Rough figures, taken from calculations and perturbed at random.

[approximate HSE] The migration energy for two-dimensional diffusion in the (0 0 1) plane for diffusion of interstitial bromine in zinc oxide (P63mc, wurtzite, 1+ charge state) (remark: In r2SCAN a form with the displaced host atom further from the guest, or the host further rearranged, lies up to 0.2 eV below the lowest compact form) is 0.16 eV.
The approximate HSE number for the binding energy Eb for neutral pair from neutral constituents (energy released on pairing) of the vacancy–magnesium complex (V_O–Mg_Al) in alpha-alumina is about 3.76 eV.
The approximate HSE value of the binding energy Eb for Al_Zn^{+} + V_Se^{0} + 2 e⁻ → (Al_Zn-V_Se)^{-} (energy released on pairing) for the vacancy–aluminum complex (V_Se–Al_Zn) in cubic zinc selenide (remark: the host may rearrange around Al_Zn–v_Se(-1)) is about 1.02 eV.
The approximate r2SCAN (VASP, relaxed) functional places the electron SBH shift for Si-site C at the junction of amorphous Ti0.50Si0.50 with Si (wide sample no. 10, plane 1, site no. 1, local environment: 1 Ti, 4 Si) at 0.03 eV.
Approximate r²SCAN puts the energy required to form a vacancy for Pd migration by the vacancy mechanism in Mo (Im-3m, bcc, on Mo's site, paired with a vacancy of Mo) at about 3.50 eV.
For the carbon–carbon complex (C_O–C_O) in monoclinic gallium oxide, the approximate HSE binding energy Eb for C_O^{-} + C_O^{-} → (C_O-C_O)^{2-} (energy released on pairing) is about 3.07 eV.
Result for O as an interstitial at the interface of GaAs on Ge(001) (1.55×10¹⁴ per cm²) (remark: a nearly equal site gives another shift), approximate HSE level, segregation energy from bulk GaAs: about -0.60 eV.
For the carbon–arsenic complex (C_N–As_N) in hexagonal gallium nitride, the approximate HSE binding energy Eb for As_N^{0} + C_N^{-} → (As_N-C_N)^{-} (energy released on pairing) is about 0.35 eV.
This section concerns the In0.3125Al0.125Ga0.5625As0.25P0.75/GaAs1−xPx (x = 0.0625) interface, strained to GaAs (001), whose band offset CBM(GaAs0.9375P0.0625) − CBM(In0.3125Al0.125Ga0.5625As0.25P0.75) in approximate HSE06 + SOC is about -0.11 eV.
Approximate r2SCAN+rVV10 with HSE06 band edges puts the band offset VBM(AlF3) − VBM(Nb2O5) for R-3c AlF3(0001) on C2/c Nb2O5(100) at -2.6 eV.
Here the electron SBH shift for Sb for Si in plane 5 (site 3, with 4 Si as neighbours) at a contact of amorphous Ni0.50Si0.50 on Si, sample 4 is given by approximate r2SCAN (VASP, relaxed) as -1.3 eV.
The approximate HSE data give the trap depth Ec − Et (+/0) for the hydrogen–magnesium complex (H_i–Mg_Sc) in cubic scandium oxide as about 5.49 eV.
Within the approximate LDA (VASP, on a learned potential's structure, mesh ang: 32) approximation, the GB segregation energy E_seg per defect for Cu Σ11(113) GB + S_Cu (loose site, 2× cell) takes the value -0.26 eV.
Method: approximate r2SCAN+rVV10 with HSE06 band edges; property: band offset CBM(Si3N4) − CBM(BaAu2P4); structure: Si3N4(10-10) [P31c] grown on BaAu2P4(001) [Fddd]; value: about 3.5 eV.
